These calculated values have been blurred a little, so none is exact

| crystal | case | method | result |
|---|---|---|---|
| ZrO2 | interstitial Li atoms carrying total charge +1, monoclinic | approximate HSE06 | activation energy for migration (within the (1 0 0) plane) 1.34 eV |
| Y2O3 | Al_Y + V_Y complex, q = -3, bixbyite | approximate HSE06 | energy barrier for diffusion (excluding formation) (in all three dimensions) 2.02 eV |